None of the values below was calculated or measured; each is a machine-learned estimate of what the named method would yield. Some random noise has been added.

With ML-estimated hybrid DFT (HSE06), the binding energy (separated minus paired, all defects neutral) for arsenic occupying one Se site directly beside the lanthanum-on-Mo substitution in single-layer MoSe₂ is about 0.5 eV.
Entry for a single Mo vacancy in the first coordination shell of carbon substituting for S in single-layer MoS₂: ML-estimated hybrid DFT (HSE06) pair binding energy (energy of the isolated neutral defects minus that of the neutral pair) = 1.99 eV.
The ML-estimated hybrid DFT (HSE06) functional places the pairing energy for neutral defects (> 0 is attractive) for Ge-site Ag complexed with Ge-site Mo in tetragonal germanium dioxide at 1.7 eV.
Going by ML-estimated hybrid DFT (HSE06), the E_bind (neutral pair from neutral constituents, > 0 is attractive) for H on S's site next to Te on S's site in 2H-MoS2 (P63/mmc) should be about 0.16 eV.
We report the ML-estimated hybrid DFT (HSE06) binding energy of the complex for neutral defects (energy released on pairing) for the Re_W–S_i center in 2H-WS2 as 0.68 eV.
In the ML-estimated hybrid DFT (HSE06) description of substitutional F on the As site paired with substitutional Si on the As site in cubic BAs, the association energy for neutral defects (> 0 is attractive) is 1.59 eV.
Within ML-estimated hybrid DFT (HSE06), the binding energy of the complex for neutral pair from neutral constituents (positive means attraction) for the S-Li pair (S_As–Li_i) in GaAs comes to 0.22 eV.
The complex binding energy (positive means attraction) for neutral defects for substitutional vanadium complexed with substitutional As in diamond (C), according to ML-estimated hybrid DFT (HSE06), is 1.5 eV.
For reference, the ML-estimated hybrid DFT (HSE06) binding energy (cost of moving the two defects far apart, all species neutral) for an adsorbed sulfur atom with an extra iron atom on the monolayer as its nearest neighbour in single-layer MoSe₂ is 1.97 eV.
For the $\mathrm{Fe_{Si}}$-$\mathrm{Mo_{Si}}$ associate in 4H-CSi, the pair binding energy (positive = bound) for neutral defects at the ML-estimated hybrid DFT (HSE06) level of theory is about 1.21 eV.
Using ML-estimated hybrid DFT (HSE06), we find that the binding energy (positive if they attract) (between neutral defects) for the (Sc_{i}–Se_{O}) defect complex in rhombohedral LAO is 0.71 eV.
Our ML-estimated hybrid DFT (HSE06) estimate of the pair binding energy (> 0 is attractive) for neutral defects for a complex of sulfur at an interstitial site and nitrogen at the antimony position (S(i)–N(Sb)) in GaSb is about 1.82 eV.
The ML-estimated hybrid DFT (HSE06) value of the binding energy (neutral pair from neutral constituents, positive = bound) for Cu substituting for Zn paired with Sc substituting for Zn (CuZn–ScZn) in ZnTe (zinc telluride) is about 1.80 eV.
Result for the Au_Ga–Cd_Ga pair in beta-Ga2O3 (C2/m, no. 12), ML-estimated hybrid DFT (HSE06) level, binding energy of the complex (neutral pair from neutral constituents, isolated defects minus complex): 0.8 eV.
For the complex binding energy (sum of the two neutral formation energies minus that of the neutral pair) for single-layer MoS₂ containing one hafnium atom in place of a host Mo atom and tellurium on the S sublattice as nearest neighbours, the ML-estimated hybrid DFT (HSE06) value is 0.48 eV.
If ML-estimated hybrid DFT (HSE06) is used for a nearest-neighbor Cl_O–Moᵢ pair in B4 OZn, the resulting binding energy (positive if they attract) (between neutral defects) is -0.6 eV.
Q: What is the ML-estimated hybrid DFT (HSE06) pair binding energy (neutral pair from neutral constituents, > 0 is attractive) for the (Fe_Zn + Si_Se) complex in cubic ZnSe? A: about 2.9 eV.
The table lists the ML-estimated hybrid DFT (HSE06) binding energy (positive if they attract) (between neutral defects) for a Co atom occupying a Ti lattice site paired with a Sb atom occupying an O lattice site in rutile titanium dioxide (P42/mnm) as 2.03 eV.
